Approximate values from a learned model for real and hypothetical materials (not simulated directly).

According to ML-r²SCAN+rVV10 with HSE06 band edges, monolayer ZrNCl on ZrSiTe (remark: this method failed a lab check) has a Schottky barrier Φ_n of 0.34 eV.

According to ML-r²SCAN+rVV10 with HSE06 band edges, the AuIn2 (111)/monolayer ZrS3 contact (remark: this method failed a lab check) has a Schottky barrier Φ_n of 0.10 eV.

At the ML-r²SCAN+rVV10 with HSE06 band edges level, the RuAl (110)/monolayer SnS2 contact (remark: this method failed a lab check) shows a Schottky barrier Φ_n of 0.77 eV.

According to ML-r²SCAN+rVV10 with HSE06 band edges, the Ag (100)/monolayer PtS2 contact (remark: this method failed a lab check) has a Schottky barrier Φ_n of 0.82 eV.

According to ML-r²SCAN+rVV10 with HSE06 band edges, the Ti3C2Cl2/monolayer BiOCl contact (remark: this method failed a lab check) has a Schottky barrier Φ_n of -0.02 eV.

At the ML-r²SCAN+rVV10 with HSE06 band edges level, the NbC (100)/monolayer PbI2 contact (remark: this method failed a lab check) shows a Schottky barrier Φ_n of -0.47 eV.

At the ML-r²SCAN+rVV10 with HSE06 band edges level, monolayer SnO on TaN(100) (remark: this method failed a lab check) shows a Schottky barrier Φ_n of 1.52 eV.

According to ML-r²SCAN+rVV10 with HSE06 band edges, the ZrSiS/monolayer MoSe2 contact (remark: this method failed a lab check) has a Schottky barrier Φ_n of 1.06 eV.

According to ML-r²SCAN+rVV10 with HSE06 band edges, the Cd (0001)/monolayer ZrNCl contact (remark: this method failed a lab check) has a Schottky barrier Φ_n of 0.12 eV.

At the ML-r²SCAN+rVV10 with HSE06 band edges level, the Cu (100)/monolayer HfSe2 contact (remark: this method failed a lab check) shows a Schottky barrier Φ_n of 0.20 eV.

At the ML-r²SCAN+rVV10 with HSE06 band edges level, monolayer PtSe2 on NiSi2(110) (remark: this method failed a lab check) shows a Schottky barrier Φ_n of 0.82 eV.

According to ML-r²SCAN+rVV10 with HSE06 band edges, the Sb (01-12)/monolayer Sb2Te3 contact (remark: this method failed a lab check) has a Schottky barrier Φ_n of -0.15 eV.